# A fitted model's guesses for materials that may not exist (not first-principles results)

With ML-HSE06 hybrid DFT, we obtain for Li3Br2Cl (P3m1) a predicted energy band gap of 6.15 eV.
With ML-r2SCAN meta-GGA, we obtain for Co alloyed with Pt (T = 850 K) a free energy change per solute atom on segregation from the bulk to grain boundaries of -0.30 eV.
With ML-r2SCAN meta-GGA, we obtain for Ba2TaAlCu5 (P-3m1) a rigidity modulus of 19.9 GPa.
With ML-r2SCAN meta-GGA, we obtain for V3Ge (111) (Pm-3n) a surface energy σ of 2.46 J/m2.
With ML-r²SCAN+rVV10, we obtain for the LaInO3 (100)/Cu (111) interface (remark: this method failed a lab check) a work of separation W_sep of 1.37 J/m2.
Calculations on Ti3WN6 (P-1) with ML-r2SCAN meta-GGA yield a rigidity modulus of 113 GPa.
With ML-r²SCAN, from the Fermi surface, we obtain for Ta2IrC (Cmcm) a directionally averaged Drude plasma energy of 4.35 eV.
With ML-r²SCAN+rVV10, we obtain for Ca4BeSe5 (10-110) (R-3m) (from the bulk band edges) an ionisation energy of 4.88 eV.
Calculations on Th6MnSn (Pm-3) with ML-r2SCAN meta-GGA yield a predicted energy band gap of 0.00 eV.
Calculations on ZrRu2 on Ga2AsP(001) with ML-r2SCAN meta-GGA yield an interface energy of 0.23 J/m2.
With an ML model of the study of adsorption in HSE06+D4 (starting from r²SCAN's structures), we obtain for the (20-1) surface of CoNbO3 (C2/m) a hydrogen adsorption energy E_ads at the HSE06-D4 level of 0.18 eV.
With ML-PBE0, we obtain for Al2LaO5 (Cmcm) a ΔE_f of -3.00 eV per atom.
Calculations on Zn and S on each other's sites in ZnHf4N2S (P-6m2) (charge: 0) with ML-r2SCAN meta-GGA yield an energy required to interchange two atoms on nearby lattice sites of 2.05 eV.
With ML-r2SCAN meta-GGA, we obtain for Rb3YAc2O6 (C2/m) a CBM effective mass of 0.51 m₀.
With ML-r²SCAN+rVV10, we obtain for the HfC (110)/Sc (0001) interface (remark: this method failed a lab check) a work of separation W_sep of 4.79 J/m2.
Calculations on Pd at an interstitial site (Pd_i) in Ag2BeSiS4 (I-4) with an ML model of the study of a defect (r²SCAN, against HSE06's band edges) (remark: further charges may be stable) yield a defect formation energy at mid-gap under the most favorable growth conditions of 1.87 eV.
Calculations on C20H20N10NiO2S4 (110) (P-1) (from the bulk band edges) with ML-HSE06 hybrid DFT yield an ionisation energy of 5.95 eV.
Calculations on Be2PN3 (110) (Cmc2_1) (from the bulk band edges) with ML-HSE06 hybrid DFT yield an ionisation energy of 7.66 eV.
Calculations on Cr4HO6 (0001) (R3) (from the bulk band edges) with ML-r2SCAN meta-GGA yield an ionisation energy of 4.75 eV.
Calculations on non-crystalline As14Sb28Se18S40 with ML-r²SCAN+rVV10 (remark: a learned potential made the glass) yield an elastic modulus of 18.4 GPa.
Calculations on Cr4SbTe4 (311) (C2/m) with ML-r²SCAN+rVV10 yield an E_vac − E_F of 4.79 eV.
Calculations on Zn-site Ni (Ni_Zn) in ZnIn2TeSe3 (P1) with ML-r²SCAN+rVV10 with HSE06 band edges (remark: further charges may be stable) yield a (-1/0) CTL above the VBM of 1.38 eV.
With ML-r²SCAN+rVV10, we obtain for the YVO4 (110)/Sb (0001) interface (remark: this method failed a lab check) a work of separation W_sep of 0.26 J/m2.
Calculations on the interface of InxGa1−xSb (x = 0.625) with AlAs1−xSbx (x = 0.5) on a (110) InSb substrate with ML-HSE06 + SOC (remark: this method failed a lab check) yield a VBO (In0.625Ga0.375Sb relative to AlAs0.5Sb0.5) of 0.32 eV.